Estimates from a network trained on simulations for possibly hypothetical materials (not simulated directly).

crystal	symmetry	case	functional	remark	result
amorphous Mo37Al34Y25B4 oxynitride with 48% N	-	-	ML-r2SCAN with HSE06's shift	a learned potential made the glass; this method failed a lab check	predicted Tauc bandgap Eg 3.23 eV
HgCaBaF6	Imma, orthorhombic	-	ML-r2SCAN	-	optical permittivity ε_opt 2.39
WTiSb3	Pmn2_1, orthorhombic	-	ML-r2SCAN+rVV10	-	predicted band-gap energy 0.00 eV
ordered CuIn0.5Ga0.5S2	Pbcm, orthorhombic	-	ML-r2SCAN+rVV10	without LO-TO splitting	highest phonon wavenumber at q = 0 (without LO–TO splitting) 382 cm⁻¹
C36Si42Cu	Im-3m, cubic	-	ML-r2SCAN+rVV10	-	formation energy -0.13 eV atom⁻¹
amorphous Ti73La27 oxide	-	-	ML-r2SCAN	a learned potential made the glass	total dielectric constant (electronic + ionic) 28.6
SiC2N4	C2	-	ML-r2SCAN, quasi-harmonic to first order	-	r²SCAN orientation-averaged coefficient of linear thermal expansion at 300 K 6.8 ×10⁻⁶ K⁻¹
UHfMo2C4	P2/m	neutral C vacancy, C-rich	ML-r2SCAN	-	formation energy E_f 0.72 eV
TaLiO3	R3c, rhombohedral	Ba_{O}, in the growth limit that most favours this defect	ML-r2SCAN with HSE06 band edges	further charges may be stable	ΔHf (EF = E_VBM + Eg/2) 2.74 eV
LaFe4Si	Cmmm	-	ML-PBEsol + spin-orbit coupling	-	ρ(300 K) 53 μΩ cm
Sn2Ni7Hf2Sb5 (110)	I-42d, tetragonal	-	ML-r2SCAN+D4	-	surface energy per unit area 1.30 J/m²
neodymium monosulfide (100) [Fm-3m]/calcium chloride (100) [Pnnm] contact	-	-	ML-r2SCAN+rVV10 with HSE06 band edges	this method failed a lab check; 4f levels left out	n-type SBH 1.35 eV
H10C11Br2Cl2O4	P1, triclinic	-	ML-r2SCAN+rVV10	-	electron effective mass m* 6.5 m₀
Sc5Ru4In	P4/mmm	(001) surface	ML-RPBE	-	O adsorption energy (RPBE) -2.18 eV
glassy Se0.53Sb0.4P0.07	-	-	ML-r2SCAN+rVV10	a learned potential made the glass	Young's modulus 20.0 GPa
Ni12Mn3Si	P4/mmm, tetragonal	-	ML-r2SCAN	-	plasma frequency 4.50 eV
Ga6TlLi3O11	C2, monoclinic	-	ML-r2SCAN	-	static relative permittivity 14.5
stronalsite (Al4SrNa2Si4O16)	-	(110) face	ML-r2SCAN	-	surface energy per unit area 1.42 J/m²
Mn	P4132	dilute Ga solute	ML-r2SCAN	-	solution energy relative to the elemental solute -0.62 eV
V4AlTe4Se4	F-43m, cubic	-	ML-r2SCAN+rVV10	-	mh* 3.3 m₀
aluminum (110) [Fm-3m]/bismuth selenide (0001) [R-3m] contact	-	-	ML-r2SCAN+rVV10 with HSE06 band edges	this method failed a lab check	n-type SBH -0.89 eV
InMo3O3	P63/m	(10-10) surface	ML-r2SCAN	-	vacuum work function 3.94 eV
AuSb2 (10-10)	P-3m1, trigonal	-	ML-r2SCAN	-	vacuum work function 4.45 eV
Ga2Na2Te3O (100)	Fmm2, orthorhombic	-	ML-r2SCAN+rVV10	-	valence band maximum below the vacuum level 5.17 eV